Q: What does an ML model of the study of adsorption in HSE06 (starting from r2SCAN+rVV10's structures) give for the (112) facet of TiPd3 intermetallic (I4/mmm)?
A: The adsorption energy of CO by HSE06 is -1.5 eV.

Q: What does ML-DFT-r2SCAN give for a dilute Ti solute in Ir (Fm-3m)?
A: The heat of solution from its element is -2.9 eV.

Task: estimate the ML-r2SCAN+rVV10 with HSE06 band edges result for monolayer GeS on VN(100) (remark: this method failed a lab check).
Answer: electron barrier 0.5 eV

Task: estimate the ML-DFT-r2SCAN result for the (111) facet of strontium gallium vanadium oxide Sr2GaVO6 (Fm-3m).
Answer: surface energy 1.3 J/m²